Machine-learning estimates, not calculations

I-42d CuGaSe2(101) on Cmc21 SrBi2Ta2O9(110) / surrogate r²SCAN+rVV10 / work per unit area to separate the interface into two free surfaces 0.8 J m-2